Calculated results with some random noise added

zinc-blende InP, S-on-P substitution and a vacant P site side by side / approximate HSE06 (remark: the host may rearrange around S_P–v_P(0)) / binding energy, neutral complex from neutral partners 0.93 eV